Approximate values from a learned model for possibly hypothetical materials (not first-principles results):

Task: estimate the ML-r²SCAN result for monoclinic strontium beryllium tungsten oxide (Sr3BeW4O16) (space group #15) (at T = 300 K).
Answer: phonon thermal diffusivity Dph 0.83 mm²/s

Task: estimate the ML-r²SCAN result for Cu3TaTeO2S (space group P4mm) (at 300 K).
Answer: phonon thermal diffusivity Dph 0.83 mm²/s